Approximate values from a learned model for real and hypothetical materials:

With ML-r2SCAN+rVV10 with HSE06 band edges, we obtain for Sc(0001)/1L BiOI (remark: this method failed a lab check) a Schottky barrier to the conduction band of -0.79 eV.
With ML-r2SCAN+rVV10, we obtain for As0.42Bi0.33S0.25 glass (remark: a learned potential made the glass) an energy of formation of -0.06 eV per atom.
With ML-r²SCAN, we obtain for the (111) surface of Cr3PB (Pm-3m) a workfunction of 4.70 eV.
With an ML model of the study of adsorption in HSE06+D4 (starting from r2SCAN's structures), we obtain for a cubic Al2 Mg1 Ni1(110) slab (No. 225) an adsorption energy ΔE_H calculated with HSE06+D4 of -0.43 eV.
With ML-r2SCAN+rVV10, we obtain for In0.55Te0.45 glass (remark: a learned potential made the glass) a modulus of elasticity in tension of 31.5 GPa.
Calculations on triclinic Ga4 La6 Mn3 S1 Se15 (No. 2) with ML-r2SCAN+rVV10 yield a modulus of rigidity (G) of 28.7 GPa.
With ML-r2SCAN+rVV10, we obtain for aluminum boron silicon oxynitride glass (Al0.67B0.2Si0.13O0.766N0.532) (remark: a learned potential made the glass) a modulus of elasticity in tension of 168 GPa.
Calculations on cubic LaSb(100) on top of orthorhombic NaAlF4(010) with ML-r2SCAN+rVV10 with HSE06 band edges (remark: this method failed a lab check) yield a Schottky barrier to the conduction band of 2.36 eV.
With ML-HSE06 with spin–orbit coupling, we obtain for the MgO/InAlN (In fraction 0.125) interface, pseudomorphic on GaN(0001) (remark: this method failed a lab check) a CBO (second layer relative to the first layer) of -0.44 eV.
Calculations on triclinic Mn2 Se3 Si1 Te1 Zn1 (No. 1) (temperature: 300) with ML-r2SCAN+rVV10 yield an isotropic average of the lattice thermal conductivity tensor at 300 K without isotopic disorder (phonon Boltzmann equation, r2SCAN meta-GGA) of 3.6 W/(m·K).
With ML-r2SCAN+rVV10, we obtain for a neutral vacancy on the Te sublattice in monoclinic Ba2 Cd1 Te3 (No. 6) (at the Te-rich extreme) an E_form of 2.56 eV.
With ML-r²SCAN, we obtain for a single Ru ↔ Ba site swap in orthorhombic Ba1 O3 Ru1 (No. 62) (charge: 0) an energy required to interchange two atoms on nearby lattice sites of 5.49 eV.
With ML-r²SCAN, we obtain for ZrO2 covered by crystalline PdBiC2, interfacial oxygen 2 nm⁻² (remark: a learned potential made the glass; this method failed a lab check) an effective work function of the metal on the dielectric of 4.26 eV.
With ML-DD-RSH-CAM, we obtain for a vacancy on the C sublattice in monoclinic C16H6O8Sr2 (No. 12) (remark: further charges may be stable) a charge-state transition level (0/1−) referenced to the VBM of 4.71 eV.
With ML-r2SCAN with HSE06 band edges, we obtain for Fe3Ge in contact with ZnS(001) (remark: this method failed a lab check) a Schottky barrier to the conduction band of 1.35 eV.
Calculations on Si0.59Sc0.41Ox glass with an ML model of a learned potential yield a volumetric mass density of 2.78 g/cm³.
With ML-r2SCAN with HSE06 band edges, we obtain for PtSn2 in contact with diamond(001) (remark: this method failed a lab check) a Schottky barrier to the conduction band of 4.55 eV.
With ML-r2SCAN+D4, we obtain for a monoclinic F8 Ge3(10-1) slab (No. 14) a surface formation energy of 0.26 J m⁻².
With ML-r2SCAN+U, with HSE06's ε∞, we obtain for cubic Fe3 O16 P4 Rb6 (No. 220) a static ε_r of 7.5.
With ML-HSE06, we obtain for Y0.57Si0.43Ox glass (remark: a learned potential made the glass) an estimated band gap E_g including band-tail states of 5.60 eV.
Calculations on a trigonal C16 O4 Ti19(01-12) slab (No. 164) with ML-r²SCAN yield a workfunction of 3.94 eV.
With ML-HSE06 with spin–orbit coupling, we obtain for the In0.3125Al0.3125Ga0.375As0.4375Sb0.5625/InAlSb (In fraction 0.5625) interface, pseudomorphic on InAs(110) (remark: this method failed a lab check) a CBO (second layer relative to the first layer) of 0.42 eV.
With ML-r²SCAN, we obtain for trigonal In15 Se8 (No. 156) a modulus of rigidity (G) of 11.1 GPa.
With an ML model of a dielectric-dependent hybrid with spin–orbit coupling, we obtain for the LaAl0.25Sc0.75O3/BiGaO3 interface, pseudomorphic on SrTiO3(001) (remark: this method failed a lab check) a VBO (first layer relative to the second layer) of -0.97 eV.